ML-r²SCAN+rVV10 predicts that Ti0.37Al0.28Mg0.25Hf0.1O1.61 glass (remark: a learned potential made the glass) has a formation energy of -3.28 eV/atom. ML-HSE predicts that Pu on the N site in La3NSe3 [Pnma, #62] (remark: further charges may be stable) has a transition level above valence band (+1/0) of 1.73 eV.